Estimated by a model fitted to DFT

{"compound": "Fm-3m LaS(100) on I41/amd YPO4(110)", "method": "ML-r²SCAN+rVV10", "remark": "this method failed a lab check: work of separation", "ideal work of separation [J/m2]": 0.82}
{"compound": "interface between Li(110) and Ti2N(110)", "method": "ML-r²SCAN+rVV10", "remark": "this method has passed no lab check, and failed one on pairs that react", "ideal work of separation [J/m2]": 1.95}